Properties predicted by machine learning (not calculations)

We ran ML-r2SCAN meta-GGA on the (110) surface of La3Ga2P [Cmmm] and found that its *CH$_3$ adsorption energy ΔE from r2SCAN is 0.16 eV. When GaHO$_2$ [R3m, no. 160] is calculated with ML-r2SCAN meta-GGA, the modulus of elasticity in shear is 55 GPa.